ML-r²SCAN+rVV10 predicts that Ca2SnGaAs4 (I-4m2) has an absorption of a small sphere in water (700 to 1350 nm) of 7.6 μm²/μm³. ML-r2SCAN meta-GGA predicts that GaNiRh2 (I4122, No. 98) has an absorption of a small sphere in water (700 to 1350 nm) of 3.7 μm²/μm³. ML-r²SCAN+rVV10 gives PZn (R-3m, No. 166) an absorption of a small sphere in water (700 to 1350 nm) of 2.6 μm²/μm³. ML-r2SCAN meta-GGA predicts that CoLa2Sb4Si3 (P-4m2, No. 115) has an absorption of a small sphere in water (700 to 1350 nm) of 4.1 μm²/μm³.